* Zr3Sc3ZnAg6 (#218): ML-r2SCAN sunlight absorbed by an opaque piece 43.1 %
* CaGe2As2 (#105): ML-r2SCAN+rVV10 elastic constant (C33) 94 GPa
* Rb3Th2TlGa3S10 (#12): ML-r2SCAN + spin-orbit coupling valence spin splitting 0.00 meV
* TiMn3B2 (#191): ML-r2SCAN interband ε2 (3 eV) 17.3
* TiMnC3 (#63): ML-r2SCAN mean sound speed 5.88 km/s
* Ba3Ga2SnSi (#44): ML-r2SCAN absorption of a small sphere in water (700 to 1350 nm) 4.64 μm²/μm³
* MgZn3Al3 (#176): ML-r2SCAN interband ε2 (0.75 eV) 148
* Y2AgPtO6 (#4): ML-r2SCAN cohesive energy with spin-orbit coupling 5.48 eV/atom
* InIr2Ag (#123): ML-r2SCAN permittivity at 633 nm (ε1) -5.3
* AgMg2AlS4 (#121): ML-r2SCAN hole polaron binding 99 meV
* Nb9Cr2Mo6W3 (#186): ML-r2SCAN elastic constant (C33) 348 GPa
* Li(110) [Im-3m] on top of MgCu2(111) [Fd-3m]: ML-r2SCAN+rVV10 shortest distance across 2.49 Å
* C20H16N2 (#4): ML-r2SCAN+rVV10 shifted to the HSE06 gap Abbe number 12.2
* ZnUO2Cl4 (P-1): ML-r2SCAN estimated least direct gap 2.11 eV
* Mn6Zn2Cr3SiPd3 (#25): ML-r2SCAN reflectance (550 nm) 49.9 %
* Pb2Fe(PO4)2 (#2): ML-r2SCAN+U hydrostatic bulk modulus 56 GPa
* CaZn3SnSb2Te (#99): ML-r2SCAN+rVV10 states at Fermi level with spin-orbit coupling 0.068 per eV per atom
* VAl2O4 (Pbcn): ML-r2SCAN+U largest atomic moment 2.15 μB
* IrRh3B2 (#12): ML-r2SCAN estimated band gap with spin-orbit coupling 0.00 eV
* Cc Cu2SiS3(010) on F-43m ZnSe(110): ML-r2SCAN+rVV10 interface dipole 0.45 eV
* PdCr2F8 (#14), temp. 300 K: ML-r2SCAN heat capacity weighted anharmonic linewidth percent of frequency 2.49
* Li2ZnPt2O6 (#12), temp. 300 K: ML-r2SCAN frequency below which heat is carried (50%) 63.3 cm-1
* TlSr2TaO6 (#14), neutral vacancy on the O sublattice: ML-r2SCAN change of the net moment by a vacancy -0.002 μB
* Er8Mn2Te3Se9O2 (#2): ML-r2SCAN vibrational free energy (50 K) 26.1 meV/atom